These calculated values have been blurred a little, so none is exact

Calculations on Ba on Hf's site next to interstitial F in m-HfO2 with approximate HSE06 (remark: Ba_Hf–F_i can rearrange into a lower defect) yield a ε(0/-1) referenced to the valence band edge of 1.2 eV. Calculations on the Al_Zr-Ga_Hf complex in HfZrO4 (Pc) (an ordered alloy) with approximate HSE06 (remark: the host may rearrange around Al_Zr–Ga_Hf(0)) yield a binding energy for all-neutral constituents of 1.13 eV. With approximate HSE06, we obtain for Ca on Al's site next to Zr on Al's site in α-Al2O3 a stabilization energy of the pair in Ca_Al(-1) + Zr_Al(0) → Ca_Al–Zr_Al(-1) of 0.08 eV. With approximate HSE06, we obtain for a nearest-neighbor pair of scandium substituting for silicon and arsenic substituting for silicon in 4H-SiC a binding energy (positive if they attract) (Fermi level at the conduction band's bottom) of 0.36 eV.